Rough figures, taken from calculations and perturbed at random

Ga2O3, diffusing F interstitials, q = -1, β-phase / approximate HSE06 / migration barrier (along [0 1 0]) 0.01 eV
BN (space group F-43m), W interstitial in the +2 charge state, zinc-blende / approximate r2SCAN / migration enthalpy (in all three dimensions) 2.13 eV
SnO (space group P4/nmm), Cl_O bound to a nearest-neighbour O vacancy [+1], tetragonal / approximate HSE06 / long-range migration barrier (within the (0 0 1) plane) 1.4 eV
rhombohedral LiTaO3, N(i), q = -3 / approximate r2SCAN / long-range migration barrier (in all three dimensions) 1.06 eV
Al2O3, Ca(i) in charge state +2, corundum / approximate HSE06 / activation energy for migration (in all three dimensions) 2.77 eV
Y3Al5O12 (space group Ia-3d), interstitial Zr diffusion, garnet, charge +4 / approximate r2SCAN (remark: In r2SCAN a form with the displaced host atom further from the guest, or the host further rearranged, lies up to 0.2 eV below the lowest compact form) / migration barrier (in all three dimensions) 1.63 eV
AlAs, S interstitial with charge -2, zinc-blende / approximate r2SCAN / hopping barrier for long-range diffusion (in all three dimensions) 1.4 eV
monoclinic ZrO2, H(i) with charge +1 / approximate HSE06 / migration energy (within the (1 0 0) plane) 0.55 eV